* BaCaCuGa [#160]: ML-r2SCAN+rVV10 formation energy -0.24 eV per atom
* melt-quenched amorphous Te-Sb-Bi (35 at.% Sb and 16 at.% Bi, balance Te): ML-r2SCAN+rVV10 (remark: a learned potential made the glass) Young's modulus 22.7 GPa